Machine-learning estimates, not calculations

Formula & Method & Remark & Ideal work of separation [J/m2] \\
\hline
Sc(0001) bonded to TaN-terminated ε-TaN-type TaN(11$\bar{2}$1) & ML-estimated r²SCAN+rVV10 & this method has passed no lab check, and failed one on pairs that react & 3.82 \\